Estimated by a model fitted to DFT

3C-SiC in F4̄3m, diffusion of interstitial N, 2- charge state
functional: ML-estimated DFT-r2SCAN
migration barrier: 2.22 eV

Y3Al5O12 in Ia-3d, vanadium migration by the interstitial mechanism, garnet, charge +1
functional: ML-estimated DFT-r2SCAN
migration barrier: 1.04 eV

GaP (gallium phosphide), diffusion of interstitial Mn, 1+ charge state
functional: surrogate DFT-r2SCAN
migration barrier: 0.56 eV

SiO2 in P3221, vanadium migration by the interstitial mechanism, α-quartz, charge +1
functional: ML-estimated DFT-r2SCAN
migration barrier: 0.71 eV

rutile GeO₂ in P4₂/mnm, diffusion of interstitial C, 4+ charge state
functional: surrogate DFT-HSE06
migration barrier: 1.27 eV

θ-Al₂O₃ in C2/m, diffusion of interstitial I, 1+ charge state
functional: surrogate DFT-HSE06
migration barrier: 0.41 eV

wurtzite BeO in P6₃mc, O-vacancy-assisted migration of O-site N, 3+ charge state
functional: surrogate DFT-r2SCAN
migration barrier: 2.43 eV

diamond-cubic C in Fd3̄m, C-vacancy-assisted migration of C-site Bi, 2- charge state
functional: ML-estimated DFT-r2SCAN
migration barrier: 9.52 eV

Si, Si-vacancy-assisted migration of Si-site In, 2- charge state
functional: estimated DFT-r2SCAN
migration barrier: 1.97 eV

ZrO2 in P21/c, Cl migration by the interstitial mechanism, monoclinic, charge +3
functional: ML-DFT-r2SCAN
migration barrier: 2.14 eV

ZnTe (zinc telluride), diffusion of interstitial Mo, 1+ charge state
functional: ML-predicted DFT-r2SCAN
migration barrier: 1.03 eV

ZnSe in F-43m, C migration by the vacancy mechanism, zinc-blende, on Se's site, paired with a vacancy of Se, charge -2
functional: ML-estimated DFT-r2SCAN
migration barrier: 2.28 eV

InP (indium phosphide), P-vacancy-assisted migration of P-site C, 2+ charge state
functional: ML-DFT-HSE06
migration barrier: 2.26 eV

tetragonal SnO in P4/nmm, O-vacancy-assisted migration of O-site I, 1+ charge state
functional: surrogate DFT-r2SCAN
migration barrier: 2.26 eV

In2O3 in Ia-3, Co migration by the interstitial mechanism, bixbyite, charge +1
functional: surrogate DFT-r2SCAN
migration barrier: 0.91 eV

AlAs (aluminum arsenide), diffusion of interstitial Pd, 2+ charge state
functional: ML-predicted DFT-HSE06
migration barrier: 0.8 eV

zinc-blende ZnS in F4̄3m, diffusion of interstitial Pt, 1+ charge state
functional: estimated DFT-HSE06
migration barrier: 0.46 eV

zinc-blende BN in F4̄3m, diffusion of interstitial Co, 1+ charge state
functional: ML-DFT-r2SCAN
migration barrier: 1.32 eV

ordered zinc-blende InGaAs₂ in P4̄m2, diffusion of interstitial W, 1+ charge state
functional: ML-estimated DFT-HSE06
migration barrier: 0.94 eV

Ge, Ge-vacancy-assisted migration of Ge-site Ta, 1+ charge state
functional: ML-predicted DFT-r2SCAN
migration barrier: 1.6 eV

BAs in F-43m, Mo migration by the vacancy mechanism, zinc-blende, on B's site, paired with a vacancy of B, charge -1
functional: surrogate DFT-r2SCAN
migration barrier: 3.61 eV

bixbyite Y₂O₃ in Ia3̄, diffusion of interstitial N, 3+ charge state
functional: estimated DFT-r2SCAN
migration barrier: 0.99 eV

CaF2 in Fm-3m, As migration by the interstitial mechanism, fluorite-type, charge +5
functional: ML-estimated DFT-HSE06
migration barrier: 2.7 eV

rhombohedral LiTaO₃ in R3c, O-vacancy-assisted migration of O-site Te, 2+ charge state
functional: surrogate DFT-r2SCAN
migration barrier: 2.77 eV